Properties predicted by machine learning for real and hypothetical materials

crystal  symmetry  system  theory  remark  result
VRh/ZnO(10-10) interface  -  -  ML-r²SCAN with HSE06 band edges  this method failed a lab check  Schottky barrier Φ_n -0.12 eV
V3B4(0001)  P-3m1, trigonal  -  ML-r²SCAN  -  surface formation energy 3.47 J/m²
Mg2ZnSe2S  Cmc21, orthorhombic  N incorporated on the Se sublattice, in the growth limit that most favours this defect  ML-r²SCAN with HSE06 band edges  further charges may be stable  formation energy with the Fermi level at midgap 1.78 eV
PbTiO3/BiGaO3, (001) orientation, at the in-plane lattice constant of BiAl0.75Sc0.25O3  -  -  an ML model of a dielectric-dependent hybrid + SOC  this method failed a lab check  E_v(PbTiO3) - E_v(BiGaO3) 0.23 eV
amorphous tin indium tungsten zinc oxide (In/(Sn+In+W+Zn) = 0.2, W/(Sn+In+W+Zn) = 0.06, Zn/(Sn+In+W+Zn) = 0.03)  -  -  ML-r²SCAN  a learned potential made the glass  static dielectric constant 15.1
KNa2YBr6  P63/mcm, hexagonal  neutral vacant Br site, Br-rich limit  ML-r²SCAN+rVV10  -  E_form 4.04 eV
Mn2(SeO3)(SeO4)  P-1  -  ML-r²SCAN  -  effective mass of holes 8.7 m_e
Ni3Sn4/Si(111) interface, with Te segregation  -  -  ML-r²SCAN with HSE06 band edges  this method failed a lab check  Schottky barrier Φ_n 0.41 eV